Within ML-r²SCAN, a Bi$_3$TeO$_7$(110) slab (C222$_1$, #20) is found to have a surface formation energy of 0.30 J/m2.
Within ML-r2SCAN+rVV10, the (001) surface of CsRb2TlI4 (C2/c) is found to have a surface formation energy of 0.20 J/m2.
Within ML-r²SCAN, a CaLi$_2$O$_2$(10-11) slab (P-3m1, #164) is found to have a surface formation energy of 0.73 J/m2.
a WCo$_2$Os(010) slab (Cmcm, #63) was studied in ML-r²SCAN, where its surface formation energy equals 2.85 J/m2.
Within ML-r²SCAN, a Ni$_3$Si$_2$O$_7$(10-2) slab (P2$_1$, #4) is found to have a surface formation energy of 0.98 J/m2.
Within ML-r2SCAN+rVV10, the (014) surface of K2PbSnBr2F4 (P21/c) is found to have a surface formation energy of 0.28 J/m2.
Within ML-r²SCAN, a Pd$_3$Al$_2$(11-20) slab (R-3m, #166) is found to have a surface formation energy of 1.45 J/m2.
a Bi$_2$Sb$_3$As$_3$O$_{12}$(010) slab (Pc, #7) was studied in ML-r²SCAN, where its surface formation energy equals 0.25 J/m2.